Task: estimate the ML-r2SCAN meta-GGA result for MnZn2Ga in P4/mmm.
Answer: imaginary part of the interband dielectric function at 1.5 eV 20.4

Task: estimate the ML-r2SCAN meta-GGA result for Mg3AlPt12 in P4/mmm.
Answer: imaginary part of the interband dielectric function at 1.5 eV 25.9

Task: estimate the ML-r2SCAN meta-GGA result for Mg2Ge in Pnma.
Answer: imaginary part of the interband dielectric function at 1.5 eV 10.6

Q: What does ML-r2SCAN meta-GGA give for Al7FeOsRh in R-3m?
A: The imaginary part of the interband dielectric function at 1.5 eV is 21.1.

Task: estimate the ML-r2SCAN meta-GGA result for Rh8InGa2 in C2/m.
Answer: imaginary part of the interband dielectric function at 1.5 eV 46.9

Q: What does ML-r2SCAN meta-GGA give for Mg6Ni16O7 in Fm-3m?
A: The imaginary part of the interband dielectric function at 1.5 eV is 17.2.

Q: What does ML-r2SCAN meta-GGA give for Ag4Zn5Ga2 in P2/m?
A: The imaginary part of the interband dielectric function at 1.5 eV is 37.5.

Task: estimate the ML-r2SCAN meta-GGA result for MgAgGa in Imma.
Answer: imaginary part of the interband dielectric function at 1.5 eV 36.2

Task: estimate the ML-r2SCAN meta-GGA result for La2Y4Si9 in R-3m.
Answer: imaginary part of the interband dielectric function at 1.5 eV 29.2

Q: What does ML-r2SCAN meta-GGA give for ScPS in P4/nmm?
A: The imaginary part of the interband dielectric function at 1.5 eV is 7.3.

Task: estimate the ML-r2SCAN meta-GGA result for BaIrZn in P-62m.
Answer: imaginary part of the interband dielectric function at 1.5 eV 22.3

Task: estimate the ML-r2SCAN meta-GGA result for Mg3Zn4Ge2 in P-62m.
Answer: imaginary part of the interband dielectric function at 1.5 eV 23.2

Task: estimate the ML-r2SCAN meta-GGA result for LaY2Cr6 in P6/mmm.
Answer: imaginary part of the interband dielectric function at 1.5 eV 23.3

Q: What does ML-r2SCAN meta-GGA give for Rh3Sc4Pd2 in C2/m?
A: The imaginary part of the interband dielectric function at 1.5 eV is 21.1.

Task: estimate the ML-r2SCAN meta-GGA result for Ti2Pd6Pb in P-62m.
Answer: imaginary part of the interband dielectric function at 1.5 eV 30.2

Task: estimate the ML-r2SCAN meta-GGA result for Y2Cu6Ga in P-3m1.
Answer: imaginary part of the interband dielectric function at 1.5 eV 25.7

Task: estimate the ML-r2SCAN meta-GGA result for BaNi2GeAs in I4mm.
Answer: imaginary part of the interband dielectric function at 1.5 eV 12.8

Q: What does ML-r2SCAN meta-GGA give for WCuPdIn in F-43m?
A: The imaginary part of the interband dielectric function at 1.5 eV is 22.4.

Q: What does ML-r2SCAN meta-GGA give for Ba3ZnSn3 in C2/m?
A: The imaginary part of the interband dielectric function at 1.5 eV is 16.3.

Q: What does ML-r2SCAN meta-GGA give for CaLa2Ag in R-3m?
A: The imaginary part of the interband dielectric function at 1.5 eV is 24.3.

Q: What does ML-r2SCAN meta-GGA give for Sc5Rh6Au in Immm?
A: The imaginary part of the interband dielectric function at 1.5 eV is 22.4.

Task: estimate the ML-r2SCAN meta-GGA result for HfRu2Si2 in F-43m.
Answer: imaginary part of the interband dielectric function at 1.5 eV 19.0

Task: estimate the ML-r2SCAN meta-GGA result for Sn2IrPt3Al4 in Imm2.
Answer: imaginary part of the interband dielectric function at 1.5 eV 18.3

Task: estimate the ML-r2SCAN meta-GGA result for BaScCo4P4 in P4/mmm.
Answer: imaginary part of the interband dielectric function at 1.5 eV 15.7

Q: What does ML-r2SCAN meta-GGA give for Hf2ZrAg in P4/mmm?
A: The imaginary part of the interband dielectric function at 1.5 eV is 33.8.

Q: What does ML-r2SCAN meta-GGA give for ordered Hf0.5Ti0.5Ru in P4/mmm?
A: The imaginary part of the interband dielectric function at 1.5 eV is 22.8.

Task: estimate the ML-r2SCAN meta-GGA result for BaLaMg4 in Imm2.
Answer: imaginary part of the interband dielectric function at 1.5 eV 19.4

Task: estimate the ML-r2SCAN meta-GGA result for GaCo2Ag21Rh49 in C2/m.
Answer: imaginary part of the interband dielectric function at 1.5 eV 39.4

Q: What does ML-r2SCAN meta-GGA give for Sr2MgIn7 in P-4m2?
A: The imaginary part of the interband dielectric function at 1.5 eV is 28.4.

Task: estimate the ML-r2SCAN meta-GGA result for MgIr2InSn in P4/nmm.
Answer: imaginary part of the interband dielectric function at 1.5 eV 22.7

Task: estimate the ML-r2SCAN meta-GGA result for Ta4Au3Cu in Fmmm.
Answer: imaginary part of the interband dielectric function at 1.5 eV 23.0

Q: What does ML-r2SCAN meta-GGA give for ordered K0.5Li0.5RuO4 in C2/m?
A: The imaginary part of the interband dielectric function at 1.5 eV is 0.75.